Predictions of a model fitted to DFT for materials that may not exist.

ML-DFT-r2SCAN predicts that Tc<sub>2</sub>LiNaO<sub>6</sub> in Cmmm, No. 65 has an electrical resistivity at 300 K of 28.2 μΩ-cm. ML-r2SCAN+rVV10 with HSE06 band edges predicts that the Pb(111)/LaPO<sub>4</sub>(001) interface has an n-type Schottky barrier height of 2.98 eV.